Estimated by a model fitted to DFT

With ML-estimated r2SCAN+rVV10, we obtain for C2/m TaAs2(10-1) on I4/m Nb21S8(100) a work of separation W<sub>sep</sub> of 2.54 J m-2.